Estimates, from a fitted model

Columns: ML-estimated band gap [eV]; ML-estimated bulk modulus B [GPa]; ML-estimated Debye characteristic temperature [K]; ML-estimated rigidity modulus [GPa]
RbLaGeSe4: 2.5 21 170 11.9
TlV2BiSe8 (I4_1/amd): 0.77 30 160 12.7
TiRe3O8: 0.75 250 530 111
Ga0.2Al0.8N: 5.3 200 850 124
RbGdTiO4: 4.1 100 390 51
Ba4Ga5CuSe7.2S4.8: 2.0 44 230 21.1
Al2Ag2Bi2S3I8: 1.7 18 130 8.3
Cs2CuCl3.3Br0.7: 2.0 16 130 5.9
DyAg2PtF9: 3.0 50 200 15.4
Ba0.06Os0.94O2: 0.37 240 410 93
MgSnP2: 1.9 63 350 28.4
SrMn2O6: 1.1 100 430 47.6
Sr1.84Ba0.16AsS3N: 2.5 43 260 21.5
EuCoO3: 1.3 180 440 85
CsPbBr0.51Cl2.49 (Pnma): 2.8 19 140 8.4
Cd2Eu3O18Sb3Sn2: 3.1 160 410 69